Estimates, from a fitted model

# ML-estimated atomic volume Ω [Å³]; ML-estimated enthalpy of formation ΔH_f [eV/atom]
Li2P2TeO9 11.7 -2.2
Li₂Mg(WO₄)₂ 10.8 -2.5
LaSb₂Pt₄ 19.9 -0.8
Pr2Mn2CoO8 11.5 -2.6
B₂K₂LiNdO₆ 13.3 -2.8
Co₂CuSn 13.1 -0.01
CaNiAs₂O₇ 12.3 -1.9
Na₄Ir₀.₉₈Re₀.₀₂O₄ 13.5 -1.5
TlS₃ 25 -0.16
ZnB4NiO8 8.3 -2.4
H₂N₆I₂BrF 18.7 0.08
NdSeBrO₃ 18.5 -2.2
Pnma ZrSO₅ 14.5 -2.5
Hf₃ZrN 18.4 -0.9
ordered RbSe₀.₅S₁.₅ 31 -0.8
LuCrTeO₆ 11.9 -2.4
Mo3As2H14C6O6 11.1 -0.53
EuHfTe₃ 31 -1.3
Pnma Yb₀.₉₆In₀.₀₄F₃ 12.0 -4.2
SrFeBrO₄F₂ 14.2 -1.8
Na₃NdBi₂O₆ 15.6 -2.0
TlH₁₀N₂OF₅ 9.6 -1.1
HMn(DyS2)3 19.7 -1.8
H7C6SBrCl2O3 13.2 -0.35
Eu₂.₉Ba₀.₁S₄ 22 -2.3
GeSb0.64As0.36I 32 -0.19
Cs₂Ge₃PbO₉ 16.5 -1.8
PrGaSi 21 -0.74
HoFeC₂ 12.0 -0.39
Na₆ZrAg₃Bi₃Sb 27 -0.42
TbNb 24 0.02
CaPdAl 21 -0.72